These calculated values have been blurred a little, so none is exact.

In the approximate dielectric-dependent hybrid + spin-orbit coupling description of β-Al0.25Ga1.75O3/β-AlGaO3 on β-Al0.25Ga1.75O3(−201), the conduction-band edge of β-AlGaO3 above that of β-Al0.25Ga1.75O3 is 0.76 eV.
In approximate r²SCAN (VASP, cutoff ev: 450, mesh ang: 32), the ΔE_seg per defect associated with a Σ27(115) Co GB with O_i in cavity 1 is -0.90 eV.
Result for a HfTa/amorphous HfO2 gate stack (remark: a learned potential made the glass), approximate DFT-r2SCAN level, work of separation with slabs frozen at the interface geometry: 4.03 J/m2.
Approximate r²SCAN+rVV10 with HSE06 band edges | the GaGeTe/phosphorene vdW heterojunction | conduction-band edge of GaGeTe above that of phosphorene | 0.15 eV
For a system consisting of the PtSTe/InSe vdW heterojunction (remark: this method failed a lab check: barrier for holes), the approximate r²SCAN+rVV10 with HSE06 band edges valence-band edge of InSe above that of PtSTe is about -1.51 eV.
The predicted E(4+/3+) - E_VBM for La on Zr's site next to N on O's site in ZrSiO4 (I41/amd) (remark: La_Zr–N_O(+4) may not be converged; La_Zr–N_O(+3) may not be converged; the host may rearrange around La_Zr–N_O(+3); the host may rearrange around La_Zr–N_O(+4)), using approximate DFT-HSE06, is about 0.46 eV.
We consider the S-In pair (SSi–InSi) in diamond cubic Si (Fd-3m), for which the approximate DFT-HSE06 binding energy of the complex (energy cost of separating the pair) for neutral pair from neutral constituents is about 2.19 eV.
Density functional theory with approximate DFT-HSE06 puts the binding energy of the complex (energy cost of separating the pair) for neutral pair from neutral constituents for F on O's site next to interstitial H in HfSiO4 (I41/amd) at 4.0 eV.
The short answer is that the approximate DFT-HSE06 E_CBM - E(0/2−) for the Y-P pair (YHf–PSi) in zircon-type HfSiO4 is about 1.60 eV.
